MgYCuSe2S(001) slab (space group Cmcm), from the bulk band edges by ML-hybrid DFT (HSE06) -> ionization potential 5.68 eV
BaSr2Sb2(10-11) slab (space group P-3m1), from the bulk band edges by ML-r²SCAN+rVV10 -> ionization potential 3.40 eV
AgGa3P2S2 (space group P41), (101) surface, from the bulk band edges by ML-hybrid DFT (HSE06) -> ionization potential 5.88 eV
SiZr2O6 (space group C2/c), (110) surface, from the bulk band edges by ML-hybrid DFT (HSE06) -> ionization potential 8.06 eV
BaLu2O4(001) slab (space group Pnma), from the bulk band edges by ML-hybrid DFT (HSE06) -> ionization potential 5.69 eV
Y4P2O3 (space group C2/m), (31-2) surface, from the bulk band edges by ML-hybrid DFT (HSE06) -> ionization potential 4.32 eV
Ca2ZrO4 (space group I4/mmm), (100) surface, from the bulk band edges by ML-hybrid DFT (HSE06) -> ionization potential 5.51 eV
GdOF (space group R-3m), (0001) surface, from the bulk band edges by ML-hybrid DFT (HSE06) -> ionization potential 7.43 eV
Y2LaN3(103) slab (space group Immm), from the bulk band edges by ML-hybrid DFT (HSE06) -> ionization potential 3.37 eV
CuFeRh2O5(010) slab (space group Cmc21), from the bulk band edges by ML-r²SCAN+U -> ionization potential 5.65 eV
Cr7(AsO4)6(001) slab (space group P-1), from the bulk band edges by ML-r²SCAN+U -> ionization potential 5.73 eV
Zr26TiO54(111) slab (space group Fm-3m), from the bulk band edges by ML-hybrid DFT (HSE06) -> ionization potential 7.57 eV